Surrogate-model predictions

With ML-predicted HSE06, we obtain for S on O's site next to interstitial C in monoclinic HfO2 a pair binding energy (S_O(0) + C_i(0) → S_O–C_i(0)) of 0.96 eV. Calculations on titanium at a gallium site beside phosphorus on the gallium site in beta-Ga2O3 (C2/m) with surrogate HSE06 yield a binding energy (positive if they attract) (between neutral defects) of 0.11 eV. Calculations on O at an interstitial site with the Cu interstitial as its nearest neighbour in α-Al2O3 with ML-HSE06 yield a E_B (neutral) of 4.56 eV. Calculations on the Hf_Ga-Y_Ga pair in wurtzite GaN (P63mc) with ML-predicted HSE06 yield a fixed-charge binding energy for Hf_Ga(+1) + Y_Ga(0) → Hf_Ga–Y_Ga(+1) of 0.07 eV.